triclinic BiCrZnF5 (No. 1)
functional: ML-HSE06
normal-incidence reflectivity from ε_∞: 0.076

cubic MgCa2TeO6 (No. 225)
functional: ML-r2SCAN
normal-incidence reflectivity from ε_∞: 0.090

orthorhombic Y2EuO4 (No. 60)
functional: ML-HSE06
normal-incidence reflectivity from ε_∞: 0.115

monoclinic zirconium tungstate (No. 15)
functional: ML-HSE06
normal-incidence reflectivity from ε_∞: 0.113

orthorhombic CrSr2O4Cl (No. 57)
functional: ML-r²SCAN+U and HSE06
normal-incidence reflectivity from ε_∞: 0.080

tetragonal HfCrF6 (No. 139)
functional: ML-HSE06
normal-incidence reflectivity from ε_∞: 0.0308

Be2Sn2SbAsP2 (Cc)
functional: ML-r2SCAN
normal-incidence reflectivity from ε_∞: 0.295

orthorhombic MoBi2O6 (No. 18)
functional: ML-r²SCAN and r²SCAN+rVV10
normal-incidence reflectivity from ε_∞: 0.171

trigonal Re2SnO8 (No. 164)
functional: ML-r²SCAN and r²SCAN+rVV10
normal-incidence reflectivity from ε_∞: 0.097

cubic Mg2SiSnO6 (No. 225)
functional: ML-r2SCAN
normal-incidence reflectivity from ε_∞: 0.092

orthorhombic aluminium chromate (No. 60)
functional: ML-HSE06
normal-incidence reflectivity from ε_∞: 0.082

orthorhombic Zn4BeTe4Se (No. 44)
functional: ML-r²SCAN and r²SCAN+rVV10
normal-incidence reflectivity from ε_∞: 0.212

Gd3RhSnS7 (P63)
functional: ML-HSE06
normal-incidence reflectivity from ε_∞: 0.220

triclinic BaMn2P4O14 (No. 2)
functional: ML-r²SCAN+U and HSE06
normal-incidence reflectivity from ε_∞: 0.069

triclinic C18H26N6O10 (No. 2)
functional: ML-HSE06
normal-incidence reflectivity from ε_∞: 0.0554

cubic Ir2Si2O7 (No. 204)
functional: ML-HSE06
normal-incidence reflectivity from ε_∞: 0.123

orthorhombic ScCuSrPoS2 (No. 63)
functional: ML-HSE06
normal-incidence reflectivity from ε_∞: 0.216

tetragonal BaCl2F8 (No. 82)
functional: ML-HSE06
normal-incidence reflectivity from ε_∞: 0.0477

monoclinic Sb2PdSe4O12 (No. 10)
functional: ML-HSE06
normal-incidence reflectivity from ε_∞: 0.096

triclinic Hg3Cs2Ge2S8 (No. 2)
functional: ML-r²SCAN and r²SCAN+rVV10
normal-incidence reflectivity from ε_∞: 0.143

triclinic Ga2ZnTe2S2 (No. 1)
functional: ML-r²SCAN and r²SCAN+rVV10
normal-incidence reflectivity from ε_∞: 0.214

C12H24IAgO6 (R-3)
functional: ML-HSE06
normal-incidence reflectivity from ε_∞: 0.0526

BeIn2SnP4 (I-42m)
functional: ML-r2SCAN
normal-incidence reflectivity from ε_∞: 0.266

triclinic Bi2MgCaSb2O10 (No. 2)
functional: ML-HSE06
normal-incidence reflectivity from ε_∞: 0.120

rhombohedral Tl2HgSe2O8 (No. 166)
functional: ML-HSE06
normal-incidence reflectivity from ε_∞: 0.095

CaTi4O9 (P4/n)
functional: ML-r2SCAN
normal-incidence reflectivity from ε_∞: 0.114

triclinic NiGeO2 (No. 1)
functional: ML-r²SCAN+U and HSE06
normal-incidence reflectivity from ε_∞: 0.158

rhombohedral Ca3SeF4 (No. 166)
functional: ML-r2SCAN
normal-incidence reflectivity from ε_∞: 0.080

monoclinic FeAsP (No. 14)
functional: ML-HSE06
normal-incidence reflectivity from ε_∞: 0.371

monoclinic Ho3TmTePt3O11 (No. 6)
functional: ML-HSE06
normal-incidence reflectivity from ε_∞: 0.167

Pb2Se5 (P1)
functional: ML-r²SCAN+rVV10 and HSE06
normal-incidence reflectivity from ε_∞: 0.320

monoclinic MgN2 (No. 14)
functional: ML-r2SCAN
normal-incidence reflectivity from ε_∞: 0.116